Machine-learning estimates, not calculations

## β-Ga2O3, nearest-neighbour pair of Br substituting for O and a single Ti atom replacing Ga
ML-estimated HSE06 results
stabilization energy of the pair in Br_O(+1) + Ti_Ga(+1) → Br_O–Ti_Ga(+2): -0.61 eV

## crystalline InGaZnO4, with Ga and Zn ordered in rows, nearest-neighbor pair of Li in place of one Zn atom and Ge in place of one In atom
ML-predicted HSE06 results
binding energy for all-neutral constituents: 2.78 eV

## monoclinic HfO2 in P21/c, extra Li atom between lattice sites next to O at an interstitial site
surrogate HSE06 results
energy lowering upon pairing, Li_i(+1) + O_i(-2) → Li_i–O_i(-1): 0.98 eV

## wurtzite GaN, Mo in place of one Ga atom paired with a S_N substitution
ML-estimated HSE06 results
pair binding energy (Mo_Ga(0) + S_N(+1) + e⁻ → Mo_Ga–S_N(0)): 0.51 eV